Estimates from a network trained on simulations for real and hypothetical materials (not simulated directly)

Ba₂Y₄Mg₂Nb₈Ga₅Rh in R-3m
functional: ML-r2SCAN meta-GGA
plasma energy ħω_p: 2.3 eV

Sr₄Pd₃Pt in Pmm2
functional: ML-r2SCAN meta-GGA
plasma energy ħω_p: 2.0 eV

ZrTi₂Ge in P4/mbm
functional: ML-r2SCAN meta-GGA
unscreened plasma frequency ωp from the r²SCAN functional: 2.8 eV

Ir₄ZnB₃ in Pmmm
functional: ML-r2SCAN meta-GGA
plasma energy ħω_p: 5.5 eV